Surrogate-model predictions

Compound; Functional; Remark; Result
cubic Ca(100)/hexagonal WN(10-12) interface; surrogate r²SCAN+rVV10; -; work of interfacial separation 2.32 J m-2
cubic NiAl(110)/cubic Co3O4(110) interface; surrogate r²SCAN+rVV10; this method failed a lab check: work of separation; work of interfacial separation 2.27 J m-2
tetragonal SrMoO4(112)/cubic MgS(100) interface; surrogate r²SCAN+rVV10; -; work of interfacial separation 0.67 J m-2
orthorhombic PtGe(101)/monoclinic Y2Si2O7(010) interface; surrogate r²SCAN+rVV10; this method failed a lab check: work of separation; work of interfacial separation 1.15 J m-2
Cu(001)/O-terminated PtCoO2(0001) stack; surrogate r²SCAN+rVV10; this method has passed no lab check, and failed one on pairs that react; work of separation (WoS) 3.36 J m-2
cubic NiAl(110)/orthorhombic ThS2(011) interface; surrogate r²SCAN+rVV10; this method failed a lab check: work of separation; work of interfacial separation 1.31 J m-2
orthorhombic Cu2HgSiS4(010)/orthorhombic Ag3PS4(010) interface; surrogate r²SCAN+rVV10; -; work of interfacial separation 0.67 J m-2
Cmcm ZrSi(001) on I4/mmm In(110); surrogate r²SCAN+rVV10; -; work of interfacial separation 1.61 J m-2
orthorhombic Ru2Si(100)/monoclinic LuTaO4(11-1) interface; surrogate r²SCAN+rVV10; this method failed a lab check: work of separation; work of interfacial separation 1.43 J m-2
Fd-3m LiGa(100) on Pm-3n V3Si(100); surrogate r²SCAN+rVV10; -; work of interfacial separation 2.48 J m-2
orthorhombic TiGe2(010)/rhombohedral ZnGeO3(0001) interface; surrogate r²SCAN+rVV10; this method failed a lab check: work of separation; work of interfacial separation 1.01 J m-2
Pm-3m TiIr3(110) on Pm-3m ErMg(100); surrogate r²SCAN+rVV10; -; work of interfacial separation 4.81 J m-2
orthorhombic PtSi(011)/hexagonal Ti2AlN(0001) interface; surrogate r²SCAN+rVV10; -; work of interfacial separation 4.11 J m-2
P6/mmm HfB2(0001) on Fdd2 Y3Ge5(010); surrogate r²SCAN+rVV10; -; work of interfacial separation 3.33 J m-2
tetragonal Ti2N(210)/rhombohedral ScCl3(0001) interface; surrogate r²SCAN+rVV10; this method failed a lab check: work of separation; work of interfacial separation 0.78 J m-2
tetragonal CdZnTe2(100) [zincblende (110)]/cubic Rb2S(110) interface; surrogate r²SCAN+rVV10; -; work of interfacial separation 0.52 J m-2
cubic Co2MnGa(100)/cubic ErAs(100) interface; surrogate r²SCAN+rVV10; -; work of interfacial separation 2.99 J m-2
C2/m CuAl(11-2) on Imm2 Cu2GeTe3(010); surrogate r²SCAN+rVV10; -; work of interfacial separation 1.16 J m-2
orthorhombic Pd2B(010)/orthorhombic BaCl2(100) interface; surrogate r²SCAN+rVV10; this method failed a lab check: work of separation; work of interfacial separation 0.76 J m-2
I4/m Ta4N5(001) on P63/mmc VP(10-10); surrogate r²SCAN+rVV10; -; work of interfacial separation 1.42 J m-2
hexagonal Cr2AlC(0001)/tetragonal HfSiS(001) interface; surrogate r²SCAN+rVV10; -; work of interfacial separation 2.46 J m-2
hexagonal ZrB2(0001)/rhombohedral NiTiO3(0001) interface; surrogate r²SCAN+rVV10; this method failed a lab check: work of separation; work of interfacial separation 2.97 J m-2
tetragonal NbP(103)/cubic Au(110) interface; surrogate r²SCAN+rVV10; -; work of interfacial separation 2.01 J m-2
trigonal PtSe2(0001)/cubic GaP(110) interface; surrogate r²SCAN+rVV10; this method failed a lab check: work of separation; work of interfacial separation 0.27 J m-2
cubic Cu(111)/orthorhombic MoP2(010) interface; surrogate r²SCAN+rVV10; -; work of interfacial separation 2.11 J m-2
Zr(0001)/rock salt-structured TaN(110) stack; surrogate r²SCAN+rVV10; this method has passed no lab check, and failed one on pairs that react; work of separation (WoS) 4.33 J m-2
orthorhombic CuSe2(010)/cubic V3Sb(100) interface; surrogate r²SCAN+rVV10; -; work of interfacial separation 2.82 J m-2
rhombohedral LaCuO3(01-12)/cubic NaCl(100) interface; surrogate r²SCAN+rVV10; this method failed a lab check: work of separation; work of interfacial separation 0.97 J m-2
Al(111)/PbF2(111) stack; surrogate r²SCAN+rVV10; this method failed a lab check: a work of adhesion's change between two substrates; work of separation (WoS) 0.92 J m-2
cubic HoS(100)/cubic HoTl(111) interface; surrogate r²SCAN+rVV10; -; work of interfacial separation 1.26 J m-2
cubic Ti3InN(111)/hexagonal MoS2(0001) interface; surrogate r²SCAN+rVV10; this method failed a lab check: work of separation; work of interfacial separation 1.39 J m-2
trigonal Pr2O3(0001)/trigonal CaMg2N2(0001) interface; surrogate r²SCAN+rVV10; -; work of interfacial separation 1.13 J m-2